Neural-network predictions (not first-principles results).

Q: What does ML-r²SCAN with hybrid band edges give for amorphous Be0.9Zr0.1O1.1 on 4H-SiC (remark: a learned potential made the glass; this method failed a lab check)?
A: The electron barrier is 1.67 eV.

Task: estimate the ML-r²SCAN with hybrid band edges result for the interface between Pr0.9Al0.1O1.5 and monolayer tungsten diselenide (remark: a learned potential made the glass; this method failed a lab check; 4f levels left out).
Answer: electron barrier 2.91 eV

Q: What does ML-r²SCAN with hybrid band edges give for the interface between lanthanum niobate and gallium nitride (remark: a learned potential made the glass; this method failed a lab check)?
A: The electron barrier is 1.39 eV.

Q: What does ML-r²SCAN with hybrid band edges give for the interface between Y0.8Ti0.2O1.6 and silicon (remark: a learned potential made the glass; this method failed a lab check)?
A: The electron barrier is 1.44 eV.

Q: What does ML-r²SCAN with hybrid band edges give for amorphous Ga1O0.91N0.39 on Si (remark: a learned potential made the glass; this method failed a lab check)?
A: The electron barrier is -0.66 eV.

Q: What does ML-r²SCAN with hybrid band edges give for amorphous Lu0.5Zn0.5O0.91N0.23 on GaN (remark: a learned potential made the glass; this method failed a lab check)?
A: The electron barrier is 0.19 eV.

Task: estimate the ML-r²SCAN with hybrid band edges result for the interface between Ti0.6Tb0.4O1.8 and SiGe (remark: a learned potential made the glass; this method failed a lab check; 4f levels left out).
Answer: electron barrier 1.06 eV

Q: What does ML-r²SCAN with hybrid band edges give for the interface between Hf0.9Si0.1O1.45N0.36 and indium phosphide (remark: a learned potential made the glass; this method failed a lab check)?
A: The electron barrier is 2.34 eV.

Q: What does ML-r²SCAN with hybrid band edges give for the interface between Ge0.6Tb0.4O1.8 and germanium (remark: a learned potential made the glass; this method failed a lab check; 4f levels left out)?
A: The electron barrier is 1.81 eV.

Task: estimate the ML-r²SCAN with hybrid band edges result for the interface between Al0.6Si0.4O1.03P0.44 and 4H-SiC (remark: a learned potential made the glass; this method failed a lab check).
Answer: electron barrier 1.41 eV

Task: estimate the ML-r²SCAN with hybrid band edges result for amorphous Ga2O3 on AlGaAs2 (remark: a learned potential made the glass; this method failed a lab check).
Answer: electron barrier -0.85 eV

Q: What does ML-r²SCAN with hybrid band edges give for the interface between Y0.8Ta0.2O1.7 and 4H-SiC (remark: a learned potential made the glass; this method failed a lab check)?
A: The electron barrier is 0.15 eV.

Q: What does ML-r²SCAN with hybrid band edges give for the interface between Ba0.8Hf0.2O1.2 and gallium nitride (remark: a learned potential made the glass; this method failed a lab check)?
A: The electron barrier is 1.17 eV.

Task: estimate the ML-r²SCAN with hybrid band edges result for the interface between Al0.6Be0.4O1.3 and silicon (remark: a learned potential made the glass; this method failed a lab check).
Answer: electron barrier 1.95 eV

Q: What does ML-r²SCAN with hybrid band edges give for the interface between Mg0.8Nb0.2O1.11N0.12 and 4H-SiC (remark: a learned potential made the glass; this method failed a lab check)?
A: The electron barrier is -0.15 eV.

Task: estimate the ML-r²SCAN with hybrid band edges result for the interface between Zn0.6Ti0.4O1.4 and 4H-SiC (remark: a learned potential made the glass; this method failed a lab check).
Answer: electron barrier -0.21 eV